Surrogate-model predictions

Formula; Method; Remark; ΔE_form [eV per atom]
amorphous As63Al26Ta7La4 oxynitride with 6% N; ML-DFT (r2SCAN); a learned potential made the glass; -2.28
Si0.81Ta0.13Al0.06O1.04N0.66 glass; ML-DFT (r2SCAN); a learned potential made the glass; -2.09
Ge52Sb13S35 glass (at.%); ML-r2SCAN+D3; a learned potential made the glass; -0.07
Si21As28Te40Se11 glass (at.%); ML-r2SCAN+D3; a learned potential made the glass; 0.02
amorphous Si57Y43 oxide; ML-DFT (r2SCAN); a learned potential made the glass; -3.30
Si0.78Y0.22O1.65N0.16 glass; ML-DFT (r2SCAN); a learned potential made the glass; -2.90
amorphous Si82La11Y7 oxide; ML-DFT (r2SCAN); a learned potential made the glass; -3.06
Si0.88Y0.1Al0.02O1.34N0.4 glass; ML-DFT (r2SCAN); a learned potential made the glass; -2.48
Ta2O5–Al2O3–La2O3–SiO2 glass (43.8 mol% Ta2O5, 28.6 mol% Al2O3, 18.1 mol% La2O3, 9.5 mol% SiO2); ML-DFT (r2SCAN); a learned potential made the glass; -3.17
amorphous As24Se47Te29; ML-r2SCAN+D3; a learned potential made the glass; 0.04
Ge21Se5S74 glass (at.%); ML-r2SCAN+D3; a learned potential made the glass; -0.14
Ge47Si11Te29Se13 glass (at.%); ML-r2SCAN+D3; a learned potential made the glass; 0.03
Al2O3–Sc2O3–SiO2 glass (36.9 mol% Al2O3, 27 mol% Sc2O3, 36.1 mol% SiO2); ML-DFT (r2SCAN); a learned potential made the glass; -3.26
La0.65Si0.23Al0.12O1.43N0.12 glass; ML-DFT (r2SCAN); a learned potential made the glass; -3.29
amorphous As12Si6S77Te5; ML-r2SCAN+D3; a learned potential made the glass; -0.07
SiO2–La2O3–Ta2O5 glass (78 mol% SiO2, 16.5 mol% La2O3, 5.5 mol% Ta2O5); ML-DFT (r2SCAN); a learned potential made the glass; -3.14
Si0.55Sc0.41Mg0.04O0.93N0.55 glass; ML-DFT (r2SCAN); a learned potential made the glass; -2.48
amorphous Ge27As11S62; ML-r2SCAN+D3; a learned potential made the glass; -0.22
Ge46As24Se5S25 glass (at.%); ML-r2SCAN+D3; a learned potential made the glass; -0.03
amorphous As10Se81Te9; ML-r2SCAN+D3; a learned potential made the glass; 0.07
amorphous Al68Si22Sc10 oxide; ML-DFT (r2SCAN); a learned potential made the glass; -3.13
Si0.83Al0.17O1.64N0.18 glass; ML-DFT (r2SCAN); a learned potential made the glass; -2.71
SiO2–Y2O3–Ta2O5 glass (81 mol% SiO2, 11.3 mol% Y2O3, 7.7 mol% Ta2O5); ML-DFT (r2SCAN); a learned potential made the glass; -3.07
SrO–Al2O3–GeO2 glass (44.6 mol% SrO, 20.5 mol% Al2O3, 34.9 mol% GeO2); ML-DFT (r2SCAN); a learned potential made the glass; -2.88
Si0.58Al0.37Y0.05O1.32N0.31 glass; ML-DFT (r2SCAN); a learned potential made the glass; -2.62
amorphous Si14Te86; ML-r2SCAN+D3; a learned potential made the glass; 0.08
amorphous Si71Al17Sc12 oxide; ML-DFT (r2SCAN); a learned potential made the glass; -3.02
SiO2–Al2O3–Y2O3 glass (67.5 mol% SiO2, 24.5 mol% Al2O3, 7.9 mol% Y2O3); ML-DFT (r2SCAN); a learned potential made the glass; -3.09
Ge27As10Te63 glass (at.%); ML-r2SCAN+D3; a learned potential made the glass; 0.07
Ge33Si23Se44 glass (at.%); ML-r2SCAN+D3; a learned potential made the glass; -0.14
Ti0.6Si0.4O1.36N0.43 glass; ML-DFT (r2SCAN); a learned potential made the glass; -2.44
GeO2–Al2O3 glass (95.8 mol% GeO2, 4.2 mol% Al2O3); ML-DFT (r2SCAN); a learned potential made the glass; -2.17